Nb16.2Ti5.1Te4.5Ta4.2O70.1 glass by ML-r2SCAN+rVV10 (remark: a learned potential made the glass) → density 4.92 g/cm³
antimony-phosphorus glass (14 at.% Sb and 86 at.% P) by ML-r2SCAN+rVV10 (remark: a learned potential made the glass) → density 3.32 g/cm³
Hf28.8Ta3.9O67.3 glass by ML-r2SCAN+rVV10 (remark: a learned potential made the glass) → density 9.36 g/cm³
non-crystalline nickel-yttrium-phosphorus (47 at.% Ni, 17 at.% Y and 36 at.% P) by ML-r2SCAN (remark: a learned potential made the glass) → density 6.12 g/cm³
amorphous La45Si33Ba22 oxide by ML-r2SCAN+rVV10 (remark: a learned potential made the glass) → density 5.10 g/cm³
gallium-arsenic-tellurium glass (10 at.% Ga, 12 at.% As and 78 at.% Te) by ML-r2SCAN+rVV10 (remark: a learned potential made the glass) → density 5.52 g/cm³
Si23.9Al5.5Sr4Ca3.3O63.3 glass by ML-r2SCAN+rVV10 (remark: a learned potential made the glass) → density 2.71 g/cm³
amorphous Al74Nb26 oxide by ML-r2SCAN+rVV10 (remark: a learned potential made the glass) → density 3.78 g/cm³
Zr38.1O33.4N28.5 glass by ML-r2SCAN+rVV10 (remark: a learned potential made the glass) → density 5.59 g/cm³
Ga16.7Zn13.3W8O62.1 glass by ML-r2SCAN+rVV10 (remark: a learned potential made the glass) → density 5.63 g/cm³
a-Si-Y-O (cation ratio Si:Y = 73:27) by ML-r2SCAN+rVV10 (remark: a learned potential made the glass) → density 3.11 g/cm³
germanium-tellurium-sulfur glass (17 at.% Ge, 66 at.% Te and 17 at.% S) by ML-r2SCAN+rVV10 (remark: a learned potential made the glass) → density 5.00 g/cm³
Si22.5Nb8.2Sr2O67.4 glass by ML-r2SCAN+rVV10 (remark: a learned potential made the glass) → density 2.91 g/cm³
non-crystalline titanium-iridium-zirconium (57 at.% Ti, 24 at.% Ir and 19 at.% Zr) by ML-r2SCAN (remark: a learned potential made the glass) → density 8.67 g/cm³
amorphous Ge87Al9Ta4 oxide by ML-r2SCAN+rVV10 (remark: a learned potential made the glass) → density 3.74 g/cm³
amorphous Al67La17Si16 oxide by ML-r2SCAN+rVV10 (remark: a learned potential made the glass) → density 3.71 g/cm³
non-crystalline tantalum-tungsten-boron (62 at.% Ta, 8 at.% W and 30 at.% B) by ML-r2SCAN (remark: a learned potential made the glass) → density 15.03 g/cm³
Si33.8Zr4.6O30.8N30.8 glass by ML-r2SCAN+rVV10 (remark: a learned potential made the glass) → density 3.09 g/cm³
Zr19.3Nb6.8Ge6.1O67.8 glass by ML-r2SCAN+rVV10 (remark: a learned potential made the glass) → density 5.08 g/cm³
Al15.4Ge11.5Zr6.1Ti2.9O64.1 glass by ML-r2SCAN+rVV10 (remark: a learned potential made the glass) → density 4.08 g/cm³
Si21.5W5.1Zr5.1O68.4 glass by ML-r2SCAN+rVV10 (remark: a learned potential made the glass) → density 3.32 g/cm³
amorphous Si44Ge30Sr26 oxide by ML-r2SCAN+rVV10 (remark: a learned potential made the glass) → density 3.50 g/cm³
germanium-antimony-tellurium-selenium glass (17 at.% Ge, 50 at.% Sb, 19 at.% Te and 14 at.% Se) by ML-r2SCAN+rVV10 (remark: a learned potential made the glass) → density 5.75 g/cm³
Si40.2Sr1.7O9.9N48.2 glass by ML-r2SCAN+rVV10 (remark: a learned potential made the glass) → density 3.04 g/cm³
amorphous W66Ti27N7 oxide by ML-r2SCAN+rVV10 (remark: a learned potential made the glass) → density 5.03 g/cm³
amorphous Ge41In29Se30 by ML-r2SCAN+rVV10 (remark: a learned potential made the glass) → density 5.58 g/cm³
Ti12.5Si12.5Ge6.1La2.7O66.2 glass by ML-r2SCAN+rVV10 (remark: a learned potential made the glass) → density 3.43 g/cm³
B18.8Si12Al6.8O62.4 glass by ML-r2SCAN+rVV10 (remark: a learned potential made the glass) → density 2.09 g/cm³
Ti18.2Nb8.6Si5.1O68.1 glass by ML-r2SCAN+rVV10 (remark: a learned potential made the glass) → density 3.81 g/cm³
Si19.5Nb13.6O54.9N12 glass by ML-r2SCAN+rVV10 (remark: a learned potential made the glass) → density 3.38 g/cm³
Hf21.7Sc8.2Al3.2Y2.5O64.3 glass by ML-r2SCAN+rVV10 (remark: a learned potential made the glass) → density 7.61 g/cm³
amorphous Ga38Ge6S56 by ML-r2SCAN+rVV10 (remark: a learned potential made the glass) → density 3.60 g/cm³